Estimated by a model fitted to DFT

Compound; Case; Functional; Binding energy (attraction positive) for Al_Hf(-1) + v_Hf(-4) → Al_Hf–v_Hf(-5) [eV]
m-HfO2; nearest-neighbour pair of the V_Hf defect and substitutional Al on the Hf site; estimated HSE06; -0.01